ordered Hf0.5Ti0.5Pd2 [P4/mmm]; ML-r²SCAN; colour CIELAB (L*): 72.2
Fe4TaCo5 [P4/mmm]; ML-r²SCAN; colour CIELAB (L*): 77.8
MoNi5Fe4 [P4/mmm]; ML-r²SCAN; colour CIELAB (L*): 82.5
Ca3Au5 [P-62m]; ML-r²SCAN; colour CIELAB (L*): 79.9